ML-r²SCAN gives Sn4FeRuCa2 in Amm2, no. 38 a least unscreened plasma energy over polarisations of 2.24 eV.
ML-r²SCAN predicts that Ni3La in P63/mmc, no. 194 has a least unscreened plasma energy over polarisations of 2.32 eV.